Answer: the room-temperature ML-estimated low-frequency dielectric constant of RbYTe3O8 is 19.9. Answer: the room-temperature ML-estimated mean atomic volume of calcium barium iron oxide (Ca0.16Ba0.84FeO3) is 12.4 Å³. Answer: the room-temperature ML-estimated total thermal conductivity of GdTaRe6O25 is 1.77 W/(m K). Answer: the room-temperature ML-estimated mean atomic volume of Si4Ca5S18H10 is 18.7 Å³.